Machine-learning estimates, not calculations

We ran ML-HSE06 on the nearest-neighbour configuration of one Br atom in place of a host N atom and B on the Ga sublattice in wurtzite GaN (P63mc) and found that its energy gain upon B_Ga(0) + Br_N(+2) → B_Ga–Br_N(+2) is 1.09 eV. We ran estimated HSE06 on Si at a site normally held by Al and the Li_i defect on neighbouring sites in theta-Al2O3 and found that its binding energy (attraction positive) for Si_Al(-1) + Li_i(+1) → Si_Al–Li_i(0) is 1.41 eV. When one Ga atom in place of a host Ge atom immediately neighbouring the N_i defect in diamond-cubic Ge is calculated with ML-HSE06, the binding energy evaluated at the conduction band's bottom is 0.12 eV. When a complex of a Sn_C substitution and a carbon vacancy in 3C-SiC is calculated with ML-estimated HSE06, the stabilization energy of the pair in Sn_C(0) + v_C(+2) → Sn_C–v_C(+2) is 1.91 eV. We ran ML-estimated HSE06 on the P-on-O substitution in the first coordination shell of F on the O sublattice in monoclinic HfO2 and found that its binding energy in the neutral charge state is 3.73 eV. We ran surrogate HSE06 on Mo on the Ga sublattice next to Ti occupying one Ga site in β-Ga2O3 and found that its binding energy of the pair in charge state +1 is 0.06 eV. We ran ML-HSE06 on a complex of Sn on the Y site and Sn on the Y site in cubic Y2O3 and found that its energy lowering upon pairing, Sn_Y(-2) + Sn_Y(-1) → Sn_Y–Sn_Y(-3) is -0.09 eV. We ran ML-HSE06 on a nearest-neighbor pair of an Al vacancy and As on the N site in w-AlN and found that its binding energy of the complex formed via As_N(0) + v_Al(0) → As_N–v_Al(0) is 4.35 eV. When the Be_Si-F_i complex in zircon (ZrSiO4) is calculated with ML-estimated HSE06, the complex binding energy for total charge -3 is -0.7 eV. We ran surrogate HSE06 on the Cu interstitial directly beside the Mg_Zn substitutional defect in sphalerite ZnSe and found that its reaction energy gain for Mg_Zn(0) + Cu_i(-1) → Mg_Zn–Cu_i(-1) is 0.17 eV. When the Hf_Al-Lu_Al complex in zinc-blende AlAs is calculated with estimated HSE06, the binding energy for all-neutral constituents is 0.09 eV. When the nearest-neighbour configuration of the Na-on-Si substitution and a single Mg atom replacing Si in alpha-quartz SiO2 (P3221) is calculated with estimated HSE06, the stabilization energy of the pair in Mg_Si(-2) + Na_Si(-2) → Mg_Si–Na_Si(-4) is -1.49 eV.